Estimates for ideal, clean interfaces

When the tetragonal CuMnAs(100)/enargite-type Cu3PSe4(010) interface is calculated with surrogate r2SCAN+rVV10 (remark: this method failed a lab check: work of separation), the work of separation (WoS) is 1.52 J m-2.

When the NaTl-type LiGa(111)/tetragonal Nb5Te4(100) interface is calculated with surrogate r2SCAN+rVV10, the work of separation (WoS) is 0.4 J m-2.